To the reader: each result here is what a machine-learned model estimates the named functional would give, not a calculation or measurement. Some random noise has been added.

For the interface segregation energy for a single Cr interstitial where amorphous Y0.9Hf0.1O1.55 meets SiGe3(001) (remark: an idealized interface; a learned potential made the glass), the surrogate r2SCAN value is -1.7 eV.
What does surrogate r2SCAN give for the bulk-to-interface transfer energy (dopant energy at the best interface site minus that in the semiconductor) of the H_i defect at the Cu/Si(111) interface (remark: an idealized interface)? about -0.27 eV.
The entry for a substitutional P atom at the interface of Si3Ge(001) with an overlayer of amorphous Sc2O3 (remark: an idealized interface; a learned potential made the glass) records the surrogate r2SCAN interface segregation energy (lowest-energy interface site minus semiconductor bulk site) as about -0.66 eV.
In this work, the minimum segregation energy (interface minus semiconductor interior, at the most favourable site) for the Mo interstitial at the junction of Zr3Si2 and Ge(111) (remark: an idealized interface) at the surrogate r2SCAN level is -2.7 eV.
Next is a single Ti interstitial located at the SiGe(110)/AuCu boundary (remark: an idealized interface), where surrogate r2SCAN puts the segregation energy (negative when the best interface site is more stable than a site inside the semiconductor) at -2.4 eV.
Surrogate r2SCAN segregation energy for Te occupying one Ge site at the Mo3Si/Ge(111) interface (remark: an idealized interface): about -1.9 eV.
Applied to the Be_Si substitutional defect at an interface site in the Bi (arsenic type)/Si(001) stack (remark: an idealized interface), surrogate r2SCAN gives the dopant segregation energy (best interface site relative to the semiconductor interior, negative if the interface is preferred) as -1.3 eV.
Entry for W (bcc) on Si(110) with the vanadium interstitial at the interface (remark: an idealized interface): surrogate r2SCAN best-site segregation energy (interface minus semiconductor interior) = -1.75 eV.
For a system consisting of Ga on the Ge sublattice at the plane of contact between Ga and Ge(001) (remark: an idealized interface), the surrogate r2SCAN interface segregation energy (referenced to the dopant inside the semiconductor, negative if the best interface site attracts it) is about -0.1 eV.
Turning to a single Li interstitial located at the Si(001)/EuSi2 boundary (remark: an idealized interface), the surrogate r2SCAN segregation energy (final minus initial energy as the dopant leaves the semiconductor interior for the best interface site) amounts to -0.8 eV.
The table lists the surrogate r2SCAN interfacial dopant segregation energy for one Au atom in an interstitial position at the SiGe(110) face beneath a layer of Lu (hcp) (remark: an idealized interface) as -3.2 eV.
Surrogate r2SCAN predicts the interfacial segregation energy (energy at the preferred interface site, taking the semiconductor interior as zero) for Mg at a site normally held by Si at the boundary between Si(110) and a film of IrO2 (rutile type) (remark: an idealized interface) to be about -6.3 eV.
Surrogate r2SCAN predicts the segregation energy (best interface site versus semiconductor bulk, negative values favour pile-up) for Ge at a site normally held by Si at the interface of Yb3Ge5 on Si(111) (remark: an idealized interface) to be -0.3 eV.
For an interface between ScGe (CrB type) and Ge(111) containing interstitial S (remark: an idealized interface), we find the surrogate r2SCAN segregation energy (energy change on moving the dopant from inside the semiconductor to its most stable interface site) to be -2.0 eV.
Evaluating the dopant segregation energy for the Zn_Si substitutional defect at the interface between Ta5Si3 and Si(111) (remark: an idealized interface) with surrogate r2SCAN gives -2.1 eV.
For the segregation energy (final minus initial energy as the dopant leaves the semiconductor interior for the best interface site) for one Zn atom in an interstitial position at the junction of WSi2 and Si(001) (remark: an idealized interface), the surrogate r2SCAN value is -2.1 eV.
The segregation energy (minimum dopant energy over interface sites minus its energy within the semiconductor) for a substitutional Ge atom at the junction of V3Si and Si(110) (remark: an idealized interface), according to surrogate r2SCAN, is -0.1 eV.
The surrogate r2SCAN result for the segregation energy (energy change on moving the dopant from inside the semiconductor to its most stable interface site) of Se on the Si sublattice located at the Si(111)/PdGe boundary (remark: an idealized interface) is about -1.6 eV.
